formula	symmetry	theory	estimated SOC-corrected band gap [eV]
Ag2SiSnSe4	No. 31	ML-r2SCAN meta-GGA	1.46
MgAlAsSe	No. 33	ML-HSE06 hybrid DFT	2.86